Approximate values: calculated results with some random noise added.

At the approximate HSE level, the metastable donor level (+/0) above E_v for a pair made of a N dopant on an O site and an Al dopant on a Sn site (N_O–Al_Sn) in cassiterite (tin(IV) oxide) (remark: the host may rearrange around Al_Sn–N_O(0)) is 2.18 eV.
The metastable donor level (+/0) above E_v for a pair made of a N dopant on an O site and a La dopant on a Hf site (N_O–La_Hf) in hafnium zirconate (Pc, ordered alloy structure), according to approximate r²SCAN, is about 1.07 eV.
Next is a vacancy on the Hf sublattice (V_Hf) in hafnium zirconate (Pc, ordered alloy structure) (remark: v_Hf can rearrange into a lower defect), where approximate r²SCAN puts the metastable triple acceptor level (2-/3-) above E_v at about 1.23 eV.
Q: What is the approximate HSE metastable transition level (4+/3+) above E_v for a pair made of a P dopant on a N site and a Ca dopant on a Ga site (P_N–Ca_Ga) in wurtzite gallium mononitride (remark: Ca_Ga–P_N can rearrange into a lower defect)? A: 0.46 eV.
The predicted metastable donor level (+/0) above E_v for B on Mg's site next to Ga on Mg's site in MgO (Fm-3m), using approximate HSE, is about 4.76 eV.
The approximate HSE metastable acceptor level (0/-) above E_v for a pair made of interstitial H and a La dopant on a Hf site (Hᵢ–La_Hf) in hafnium zirconate (Pc, ordered alloy structure) is 5.66 eV.
Note that the approximate r²SCAN metastable donor level (+/0) above E_v for Ge on Zr's site next to interstitial F in monoclinic ZrO2 (P21/c) (remark: Ge_Zr–F_i can rearrange into a lower defect) is -1.00 eV.
In the case of a pair made of a vacancy on the O sublattice and a C dopant on an O site (V_O–C_O) in bixbyite diindium trioxide (Ia3̄) (remark: the host may rearrange around C_O–v_O(+4)), the metastable transition level (4+/3+) above E_v from approximate r²SCAN is about 1.41 eV.
Estimated metastable double donor level (2+/+) above E_v for a pair made of a S dopant on a P site and a S dopant on a P site (S_P–S_P) in zinc-blende gallium monophosphide (F4̄3m) (approximate HSE): 2.7 eV.
We report the approximate HSE metastable triple donor level (3+/2+) above E_v for N on O's site next to Sb on Sn's site in rutile SnO2 (P42/mnm) as 1.56 eV.
At the approximate r²SCAN level, the metastable donor level (+/0) above E_v for a pair made of interstitial H and a Mg dopant on a Hf site (Hᵢ–Mg_Hf) in hafnium zirconate (Pc, ordered alloy structure) (remark: the host may rearrange around Mg_Hf–H_i(+1)) is 0.41 eV.
[approximate HSE] The metastable donor level (+/0) above E_v for N on O's site next to Si on Hf's site in HfO2 (Pca21) is 2.06 eV.
Our approximate r²SCAN estimate of the metastable acceptor level (0/-) above E_v for a pair made of a F dopant on an O site and a F dopant on an O site (F_O–F_O) in α-aluminum(III) oxide is 6.93 eV.
In this work, the metastable double donor level (2+/+) above E_v for a pair made of a Sc dopant on a Hf site and an Al dopant on a Zr site (Sc_Hf–Al_Zr) in hafnium zirconate (Pc, ordered alloy structure) (remark: Al_Zr–Sc_Hf(+2) can rearrange into a lower defect; the host may rearrange around Al_Zr–Sc_Hf(+2); Al_Zr–Sc_Hf can rearrange into a lower defect) at the approximate HSE level is about 0.1 eV.
System: F on O's site next to F on O's site in θ-Al2O3 (C2/m); functional: approximate HSE; metastable double donor level (2+/+) above E_v: 5.82 eV.
